Machine-learning estimates

[ML-r²SCAN with HSE06 band edges] Zn4BeS5 (I-4m2), Li-for-Be substitution (remark: further charges may be stable): acceptor level (0/-1) above Ev = 0.26 eV
[ML-HSE] TlCo2Se2 (I4/mmm), Co monovacancy (remark: further charges may be stable): acceptor level (0/-1) above Ev = 0.34 eV
[ML-r²SCAN with HSE06 band edges] Cu2SiS3 (Cc), Al-for-Si substitution (remark: further charges may be stable): acceptor level (0/-1) above Ev = 0.12 eV
[ML-HSE] GaAlO3 (Pna21), Be-for-Al substitution (remark: further charges may be stable): acceptor level (0/-1) above Ev = 1.21 eV
[ML-r²SCAN with HSE06 band edges] ZnIn3SnP5 (C222), In monovacancy (remark: further charges may be stable): acceptor level (0/-1) above Ev = 1.01 eV
[ML-r²SCAN+rVV10 with HSE06 band edges] stannic selenide (P-3m1), Ca-for-Se substitution (remark: further charges may be stable): acceptor level (0/-1) above Ev = 1.22 eV
[ML-HSE] RbAgSe4 (P212121), Y-for-Se substitution (remark: further charges may be stable): acceptor level (0/-1) above Ev = 1.20 eV
[ML-HSE] BaCa2ZnSi2O8 (P-3), Ca vacancy (remark: further charges may be stable): acceptor level (0/-1) above Ev = 0.89 eV